Machine-learning estimates, not calculations

Formula & Functional & Remark & Work of separation [J/m²] \\
\hline
tetragonal BaTiO$_{3}$(100)/orthorhombic Te$_{2}$SO$_{7}$(010) interface & surrogate r2SCAN+rVV10 & - & 0.26 \\
orthorhombic BaTiO$_{3}$(010)/tetragonal Pr$_{2}$O$_{2}$Te(103) interface & surrogate r2SCAN+rVV10 & - & 1.27 \\
Ca(001) on ZrSi(111) (FeB structure) & surrogate r2SCAN+rVV10 & this method has passed no lab check, and failed one on pairs that react & 1.78 \\
orthorhombic Sr$_{3}$Sn$_{2}$O$_{7}$(100)/tetragonal ZnGeP$_{2}$(101) interface & surrogate r2SCAN+rVV10 & - & 0.79 \\
cubic V$_{3}$Sn(100)/trigonal Co$_{2}$AlSi$_{2}$(11$\bar{2}$0) interface & surrogate r2SCAN+rVV10 & - & 3.37 \\
Fm-3m Pb(111) on P21/m MoTe2(001) & surrogate r2SCAN+rVV10 & - & 0.6 \\
Pm-3m CoAl(110) on P6/mmm YSi2(10-11) & surrogate r2SCAN+rVV10 & - & 2.7 \\
rhombohedral YOF(0001)/orthorhombic SrZnO$_{2}$(100) interface & surrogate r2SCAN+rVV10 & - & 0.46 \\
cubic LaSb(100)/tetragonal NiSi$_{3}$P$_{4}$(100) interface & surrogate r2SCAN+rVV10 & this method failed a lab check: work of separation & 0.99 \\
cubic ThRh$_{3}$(100)/cubic Pd$_{3}$Sn(100) interface & surrogate r2SCAN+rVV10 & - & 4.45 \\
cubic LiGa(110)/monoclinic ZrS$_{3}$(001) interface & surrogate r2SCAN+rVV10 & this method failed a lab check: work of separation & 1 \\
Pm-3m LuMg(111) on Fm-3m NiSi2(111) & surrogate r2SCAN+rVV10 & - & 2.76 \\
Sb(0001) on LiCl(001) (rock salt structure) & surrogate r2SCAN+rVV10 & this method failed a lab check: a work of adhesion's change between two substrates & 0.23 \\
Pb(111) on a Ta$_{2}$O$_{5}$(110) (B-type pentoxide structure) substrate & surrogate r2SCAN+rVV10 & this method failed a lab check: a work of adhesion's change between two substrates & 0.56 \\
monoclinic Nb$_{6}$C$_{5}$(11$\bar{1}$)/cubic TiRu(100) interface & surrogate r2SCAN+rVV10 & - & 4.48 \\
cubic Gd$_{2}$Ti$_{2}$O$_{7}$(100)/tetragonal Sr$_{4}$As$_{2}$O(001) interface & surrogate r2SCAN+rVV10 & - & 1.15 \\